formula	space group	system	functional	remark	result
Li₆Ag₂Sn	R3̄m, rhombohedral	Sn–Li antisite pair, charge: 0	ML-r2SCAN meta-GGA	-	formation energy of a close antisite pair 1.25 eV
Rb9Na6Ge5As6Se9	C2/m	Rb vacancy, in the growth that favours it most	ML-r²SCAN+rVV10 with HSE06 band edges	further charges may be stable	E_form (EF at midgap) 0.51 eV
Fe₃Cr₅	Pnma, orthorhombic	-	ML-r2SCAN meta-GGA	-	free-carrier plasma frequency 2.24 eV
La3Zr6N11	C2/m	-	ML-r²SCAN, quasi-harmonic to first order	-	r2SCAN-calculated average linear thermal expansivity at T = 300 K 8.8 10⁻⁶/K
HfCoNi₄	F4̄3m, cubic	(110) facet	ML-r2SCAN meta-GGA	-	H adsorption energy (r2SCAN) -0.90 eV
TaAs(001) on top of SrCuAs(101̄0)	-	-	ML-r²SCAN+rVV10 with HSE06 band edges	this method failed a lab check	electron injection barrier 0.64 eV
BaAs₂S	P1̄, triclinic	-	ML-r2SCAN meta-GGA	-	estimated bandgap 0.70 eV
amorphous Ge11Se84S5	-	-	ML-r²SCAN+rVV10	a learned potential made the glass	elastic modulus (E) 11.9 GPa
In0.125Ga0.875As0.5P0.5/In0.1875Ga0.8125Sb on InP(001)	-	-	ML-HSE06 + spin-orbit coupling	this method failed a lab check	conduction band offset Ec(In₀.₁₈₇₅Ga₀.₈₁₂₅Sb) − Ec(In₀.₁₂₅Ga₀.₈₇₅As₀.₅P₀.₅) 0.38 eV
Zn₃In₂O₆	R3m, rhombohedral	-	ML-HSE06 hybrid DFT	-	electronic dielectric constant 3.95
tungsten digermanide (WGe₂)	I4/mmm, tetragonal	(103) facet	ML-r2SCAN meta-GGA	-	C adsorption energy (r2SCAN) 2.09 eV
Gd₇ScSi₄Ge₂O₂₄	Pnma, orthorhombic	-	ML-r2SCAN meta-GGA	-	hole effective mass 7.8 m0